Surrogate-model predictions

compound, theory, remark, ideal work of separation [J/m2]
Pm-3m TbHg(100) on Pm-3m LuMg(100), estimated r2SCAN+rVV10, -, 2.84
Pd₄S(110)/LiO(112̄0) interface, estimated r2SCAN+rVV10, this method failed a lab check: work of separation, 1.76
Cr₃Si(111)/TaC(100) interface, estimated r2SCAN+rVV10, -, 4.15
Nb(110) on HfGeO4(001) (scheelite structure), estimated r2SCAN+rVV10, this method failed a lab check: a work of adhesion's change between two substrates, 2.98